These calculated values have been blurred a little, so none is exact.

The short answer is that the approximate r2SCAN+rVV10 with HSE06 band edges E_v(Bi2Te2S) - E_v(PbO) for the 2D heterostructure PbO/Bi2Te2S (remark: this method failed a lab check: barrier for holes) is about 0.31 eV.
In the case of the 2D heterostructure HfSeS/ZrSeS (remark: this method failed a lab check: barrier for holes), the E_v(ZrSeS) - E_v(HfSeS) from approximate r2SCAN+rVV10 with HSE06 band edges is about -0.15 eV.
Q: What is the approximate r2SCAN+rVV10 with HSE06 band edges E_v(MoTeS) - E_v(WSeS) for the 2D heterostructure WSeS/MoTeS (remark: this method failed a lab check: barrier for holes)? A: 0.04 eV.
For the 2D heterostructure CH/CaFI (remark: this method failed a lab check: barrier for holes), the E_v(CaFI) - E_v(CH) expected from approximate r2SCAN+rVV10 with HSE06 band edges is -1.7 eV.
The entry for the 2D heterostructure BiI3/PtSTe (remark: this method failed a lab check: barrier for holes) records the approximate r2SCAN+rVV10 with HSE06 band edges E_v(PtSTe) - E_v(BiI3) as about 2.22 eV.
